Calculated results with some random noise added

polar orthorhombic hafnium oxide in No. 29, strontium replacing hafnium complexed with silicon replacing hafnium (Sr_{Hf}–Si_{Hf})
functional: approximate DFT-HSE06
remark: the host may rearrange around Si_Hf–Sr_Hf(0)
complex binding energy for neutral pair from neutral constituents (energy cost of separating the pair): 1.99 eV

α-quartz SiO2 in P3221, C on Si's site next to Mg on Si's site
functional: approximate DFT-HSE06
remark: the host may rearrange around C_Si–Mg_Si(+1); C_Si–Mg_Si can rearrange into a lower defect; the host may rearrange around Mg_Si(+1); a lower state of Mg_Si(+1) may be missing
complex binding energy for (C_{Si}-Mg_{Si})• from C_{Si}× + Mg_{Si}• (energy cost of separating the pair): 1.57 eV

hexagonal La2O3 in P-3m1, Si on La's site next to Zr on La's site
functional: approximate DFT-HSE06
remark: the host may rearrange around Si_La–Zr_La(0)
(0/2+) thermodynamic transition level above the valence band edge: 4.26 eV

diamond cubic Si in Fd-3m, P on Si's site next to interstitial Ni
functional: approximate DFT-HSE06
complex binding energy for (P_{Si}-Niᵢ)× from P_{Si}• + Niᵢ× + e⁻ (energy cost of separating the pair): -0.17 eV

HZO in No. 7, lanthanum replacing hafnium complexed with aluminum replacing hafnium (La_{Hf}–Al_{Hf}), modeled as an ordered alloy
functional: approximate DFT-HSE06
remark: the host may rearrange around Al_Hf–La_Hf(0)
complex binding energy for (Al_{Hf}-La_{Hf})× from Al_{Hf}× + La_{Hf}× (energy cost of separating the pair): 1.68 eV

rutile SnO2 in P42/mnm, Nb on Sn's site next to Zn on Sn's site
functional: approximate DFT-HSE06
complex binding energy for (Nb_{Sn}-Zn_{Sn})′ from Nb_{Sn}• + Zn_{Sn}′′ (energy cost of separating the pair): 1.08 eV

Al2O3 in R-3c, F migration by the interstitial mechanism, corundum, charge -1
functional: approximate DFT-r2SCAN
migration barrier for 3D percolation: 2.04 eV

hexagonal gallium nitride, sulfur replacing nitrogen complexed with arsenic replacing nitrogen (S_{N}–As_{N})
functional: approximate DFT-HSE06
complex binding energy for Fermi level at the conduction band minimum (energy cost of separating the pair): -0.01 eV

rhombohedral lanthanum aluminate, Inᵢ migration, q = +3
functional: approximate DFT-HSE06
remark: The lowest form distorts the whole of the smaller supercell, so paths through it had only the larger one's lighter search
migration barrier for 3D percolation: 1.24 eV

monoclinic zirconia in No. 14, interstitial hydrogen complexed with aluminum replacing zirconium (Hᵢ–Al_{Zr})
functional: approximate DFT-HSE06
complex binding energy for (Al_{Zr}-Hᵢ)• from Al_{Zr}× + Hᵢ• (energy cost of separating the pair): 0.19 eV

4H-SiC in P63mc, vacancy of Si next to interstitial F
functional: approximate DFT-HSE06
remark: v_Si–F_i can rearrange into a lower defect
(2-/1-) thermodynamic transition level above the valence band edge: 2.16 eV

zincite (zinc oxide), nitrogen replacing oxygen complexed with aluminum replacing zinc (N_{O}–Al_{Zn})
functional: approximate DFT-HSE06
complex binding energy for (Al_{Zn}-N_{O})× from Al_{Zn}• + N_{O}′ (energy cost of separating the pair): 0.68 eV